These calculated values have been blurred a little, so none is exact

4H-SiC, Sc_Si–H_i pair
functional: approximate HSE06
binding energy (positive if they attract) (Sc_Si(-1) + H_i(-1) → Sc_Si–H_i(-2)): 0.33 eV

AlAs, C_As–H_i pair
functional: approximate HSE06
binding energy (positive if they attract) (between neutral defects): 2.75 eV